Estimates for ideal, clean interfaces

Formula  Functional  Remark  Work of separation (WoS) [J/m^2]
P6/mmm ThIr5 (11-21)/Fd-3m YIr2 (111) junction  ML-predicted r2SCAN+rVV10  -  4.55
Fm-3m Cu (100)/P6/mmm SrPd5 (0001) junction  ML-predicted r2SCAN+rVV10  -  3.53
P21/m Pt6Si5(001) on Pnnm InS(101)  ML-predicted r2SCAN+rVV10  this method failed a lab check: work of separation  1.55
P21/m Ta2Se3(10-1) on I4/mmm Gd2BiO2(101)  ML-predicted r2SCAN+rVV10  -  0.72
Fd-3m Bi2Ir2O7 (111)/P-3m1 MgCl2 (0001) junction  ML-predicted r2SCAN+rVV10  this method failed a lab check: work of separation  0.38
Pbcn Mo2C (111)/I4_1md TaAs (001) junction  ML-predicted r2SCAN+rVV10  -  5.07
I41md NbP(001) on Fm-3m TaC(100)  ML-predicted r2SCAN+rVV10  -  3.06
Pm-3n Nb3Au (100)/P6_3/mmc Ta2GaC (0001) junction  ML-predicted r2SCAN+rVV10  -  5